# Predictions of a model fitted to DFT for known or invented materials (not simulated directly)

We ran ML-DFT-r2SCAN on arsenic-boron-selenium glass (4 at.% As, 13 at.% B and 83 at.% Se) (remark: a learned potential made the glass) and found that its static dielectric constant is 8.1. We ran ML-DFT-r2SCAN on the NbHf–a-ZrO₂ interface (remark: a learned potential made the glass) and found that its unrelaxed work of separation is 4.08 J/m².